# Neural-network predictions for real and hypothetical materials

According to ML-r²SCAN+rVV10, melt-quenched amorphous Nb₀.₇₆Ca₀.₂₄O₂.₁₄ (remark: a learned potential made the glass) has a density of 4.23 g/cm³. At the ML-r²SCAN level, the (01-18) surface of Li2Pr2Al15 (space group R-3m) shows an electron work function of 3.89 eV. At the ML-r²SCAN+rVV10 level, KDyS₂ (101̄4) on top of boron arsenide (110) (remark: this method failed a lab check) shows an ideal work of separation (W_sep) of 0.43 J/m2. At the ML-r²SCAN level, Hf₂As₃Se (space group #99) shows a predicted band gap of 0.00 eV. At the ML-r²SCAN level, LiRhF₆ (space group #148) shows a modulus of elasticity in shear of 17.6 GPa. According to ML-r²SCAN on a learned potential's paths, Co vacancy migration in CoSi₃P₃ (space group #4) (ion charge: 2, path: the easiest) has an activation energy for migration of 2.64 eV. According to ML-r²SCAN, a Sc₂ZrMo₉(011̄8) slab (space group #166) has a surface energy σ of 2.66 J/m2. At the ML-r²SCAN level, the (20-1) surface of Ti2Nb6Ru (space group C2/m) shows an electron work function of 3.79 eV. At the ML-r²SCAN level, GaSiPt₈Au (space group #12) shows a predicted band gap of 0.00 eV. According to ML-r²SCAN+rVV10, C₄H₄CuN₂O₄W (space group #14) has a hole effective mass of 10.9 m₀. According to ML-r²SCAN, the neutral O vacancy (V(O)) in Gd₂TiO₅ (space group #85) (at the O-rich extreme) has a defect formation enthalpy ΔHf of 5.87 eV. According to ML-r²SCAN+D3, amorphous As35Si10S39Se16 (remark: a learned potential made the glass) has a ΔEf of -0.19 eV/atom. At the ML-r²SCAN+rVV10 level, aluminum (111) in contact with CrB-structured yttrium monosilicide (010) (remark: this method failed a lab check) shows a separation work of 1.81 J/m2. At the ML-r²SCAN level, an ordered Sc₁.₅In₀.₅N(213̄0) slab (space group #194) shows an electron work function of 3.00 eV. At the ML-r²SCAN with HSE06 band edges level, ScGa₂/zinc oxide (0001) (remark: this method failed a lab check) shows an n-SBH of -0.88 eV. At the ML-r²SCAN+rVV10 level, the (110) surface of Y2O2(CO3) (space group Ama2) (from the bulk band edges) shows an ionization energy of 6.90 eV. At the ML model of a dielectric-dependent hybrid+SOC level, the β-Al₀.₅Ga₁.₅O₃–β-Al₁.₂₅Ga₀.₇₅O₃ heterointerface, strained to β-Al₁.₅In₀.₂₅Ga₀.₂₅O₃ (010) (remark: this method failed a lab check) shows a valence-band edge of β-Al₀.₅Ga₁.₅O₃ above that of β-Al₁.₂₅Ga₀.₇₅O₃ of 0.15 eV. At the ML-r²SCAN level, NbBi2Sb (space group P4/nmm) shows a predicted band gap of 0.00 eV. At the ML-r²SCAN level, SrPt₄Sn (space group #216) shows an ωp of 3.52 eV. According to ML-DD-RSH-CAM, F on the S site (F(S)) in ZrS₂ (space group #164) (remark: further charges may be stable) has a donor level (+/0) above Ev of 1.82 eV. At the ML-HSE06 level, Na2TlMnF8 (space group C2/m) shows a high-frequency dielectric constant ε∞ of 2.21. At the ML-r²SCAN with HSE06's shift level, amorphous Si45B37Zr18 oxide (remark: a learned potential made the glass; this method failed a lab check) shows a predicted optical gap E_opt from Tauc extrapolation of 6.02 eV. According to ML-r²SCAN, Sr₂MgTeO₆ (space group #14) has a static εr of 13.6. At the ML-r²SCAN level, YCu8As7O23 (space group Cmme) shows a static εr of 10.1.